Estimates only: a machine-learned model predicted what each named method would give, and no value below is a calculation or measurement. Some random noise has been added.

With surrogate DFT (r2SCAN), the segregation energy (energy change on moving the dopant from inside the semiconductor to its most stable interface site) for an interface between a-SiO2 and SiGe3(001) containing substitutional Sb on the Si site (remark: an idealized interface; a learned potential made the glass) is -0.4 eV.
In the case of the Be5Au/Si(110) heterointerface hosting a substitutional B atom (remark: an idealized interface), the bulk-to-interface transfer energy (dopant energy at the best interface site minus that in the semiconductor) from surrogate DFT (r2SCAN) is about -1.0 eV.
Within the surrogate DFT (r2SCAN) approximation, the segregation energy (minimum dopant energy over interface sites minus its energy within the semiconductor) for Mg on the Si sublattice at the interface of OsO2 on SiGe(001) (remark: an idealized interface) takes the value -2.8 eV.
The best-site segregation energy obtained with surrogate DFT (r2SCAN) for a single Ag interstitial located at the Si(111)/Sc2Pt boundary (remark: an idealized interface) is -1.3 eV.
In the surrogate DFT (r2SCAN) description of an extra S atom between lattice sites at the interface of Si(111) with an overlayer of Gd5Si3 (remark: an idealized interface), the segregation energy (final minus initial energy as the dopant leaves the semiconductor interior for the best interface site) is about -5.1 eV.
The surrogate DFT (r2SCAN) data give the dopant segregation energy (best interface site relative to the semiconductor interior, negative if the interface is preferred) for the Co/Si(001) interface with an interstitial Pd atom (remark: an idealized interface) as -1.63 eV.
With surrogate DFT (r2SCAN), the interfacial segregation energy (energy at the preferred interface site, taking the semiconductor interior as zero) for the Nb_i defect at an interface site in the Be (hcp)/Si(110) stack (remark: an idealized interface) is -2.6 eV.
With exchange and correlation described by surrogate DFT (r2SCAN), the interface segregation energy (referenced to the dopant inside the semiconductor, negative if the best interface site attracts it) for substitutional Se on the Si site at the buried interface of ScSi-covered SiGe(110) (remark: an idealized interface) is about -3.39 eV.
The short answer is that the surrogate DFT (r2SCAN) bulk-to-interface transfer energy (dopant energy at the best interface site minus that in the semiconductor) for a single Ta interstitial placed at the TiAl-on-SiGe(110) interface (remark: an idealized interface) is -2.36 eV.
The segregation energy that surrogate DFT (r2SCAN) assigns to a single Li interstitial placed at the TiN-on-Si(001) interface (remark: an idealized interface) is -0.8 eV.
